Estimated by a model fitted to DFT

compound	method	remark	interface separation energy [J/m2]
Fm-3m InTe(100) on a P6_3mc MoN(10-10) substrate	estimated r2SCAN+rVV10	-	1.29
Fd-3m Ge(110) on a Pnma SrTa2O6(100) substrate	estimated r2SCAN+rVV10	-	0.99
Pmmn Cu3Al(021) on a P4/mmm BaNb4O6(001) substrate	estimated r2SCAN+rVV10	-	1.55
I4/mcm Hf2Si(211) on a P4_2/mnm MgTa2O6(100) substrate	estimated r2SCAN+rVV10	this method failed a lab check: work of separation	1.93
Pnma MgB4(100) on a P-3m1 SrMg2As2(0001) substrate	estimated r2SCAN+rVV10	-	1.17
P63/mmc Sr(0001) on P-3m1 MgCl2(0001)	estimated r2SCAN+rVV10	this method failed a lab check: work of separation	0.24
R3m NiS(02-21) on a P6_3/mmc Os(10-10) substrate	estimated r2SCAN+rVV10	-	3.11
P4/mmm FePt(101) on R-3m CaGa2As2(11-20)	estimated r2SCAN+rVV10	this method failed a lab check: work of separation	2.19